Machine-learning estimates, not calculations

At the ML-estimated r2SCAN+rVV10 level, rhombohedral PtTe(0001) deposited on tetragonal Ti3Ge(110) shows a work of interfacial separation of 1.75 J/m².
At the ML-estimated r2SCAN+rVV10 level, P63/mmc Ru(0001) on P6/mmm VB2(10-11) shows a work of interfacial separation of 4.15 J/m².
At the ML-estimated r2SCAN+rVV10 level, Pd(111) on Si3N4(0001) (β-silicon nitride structure) (remark: this method failed its lab check) shows a work of separation (WoS) of 2.28 J/m².
According to ML-estimated r2SCAN+rVV10, cubic KBr(100) deposited on hexagonal CrSi2(10-10) has a work of interfacial separation of 0.67 J/m².
At the ML-estimated r2SCAN+rVV10 level, tetragonal NbAs(001) deposited on rhombohedral Pt3Te4(0001) shows a work of interfacial separation of 2.41 J/m².
At the ML-estimated r2SCAN+rVV10 level, fcc Au(110) deposited on tetragonal MoO2(001) shows a work of interfacial separation of 1.46 J/m².
According to ML-estimated r2SCAN+rVV10, pyrite-type CuS2(110) deposited on cubic CaS(100) (remark: this method failed a lab check: work of separation) has a work of interfacial separation of 0.48 J/m².
According to ML-estimated r2SCAN+rVV10, P63/mmc Lu(0001) on Immm Rb2PtS2(011) (remark: this method failed a lab check: work of separation) has a work of interfacial separation of 1.19 J/m².